Machine-learning estimates, not calculations

{"formula": "diamond cubic Si", "sg": "Fd-3m", "case": "Ga_Si substitutional defect adjacent to B on the Si sublattice", "xc": "ML-estimated HSE06", "remark": "shallow levels aren't counted", "ε(-1/-2) above the valence band maximum [eV]": 0.44}
{"formula": "wurtzite GaN", "case": "nearest-neighbour pair of Sc occupying one Ga site and P occupying one Ga site", "xc": "estimated HSE06", "binding energy of the pair in charge state +2 [eV]": 0.19}